1. GeNb3O3Br8F (P1): ML-r²SCAN bulk modulus 14.8 GPa
2. SrNi2In3 (Cmcm): ML-r²SCAN bulk modulus 71 GPa